crystal  space group  system  theory  remark  result
YSc2As (yttrium scandium arsenide)  Cmcm  (041) facet  ML-r2SCAN+rVV10  -  work function 3.32 eV
AlSb0.25As0.75/InP heterojunction on Ge(110)  -  -  ML-HSE06 + SOC  this method failed a lab check  band offset VBM(AlAs0.75Sb0.25) − VBM(InP) 0.22 eV
intermetallic Mg2RhAl6  P-3m1  -  ML-r2SCAN  -  bulk modulus 86 GPa
La2Zn2Si (lanthanum zinc silicide)  C2/m  neutral V(Si) defect, in the silicon-rich limit  ML-r2SCAN  -  formation energy E_f 2.38 eV
GaPO4(01−12) with a Na(110) overlayer  -  -  ML-r2SCAN+rVV10 with HSE06 band edges  -  Schottky barrier height for electrons 1.69 eV
ZnTa2O6  Pbcn  Cr on Zn's site  ML-HSE06  further charges may be stable  (+/0) defect level above the top of the valence band 3.67 eV
Ba3Al2S6  C2/c  (001) surface, from the bulk band edges  ML-r2SCAN+rVV10  -  valence band maximum below the vacuum level 5.37 eV
Ti-terminated Ti2SC(0001) with a Pt(111) overlayer  -  -  ML-r2SCAN+rVV10  this method failed a lab check  separation work 5.92 J/m2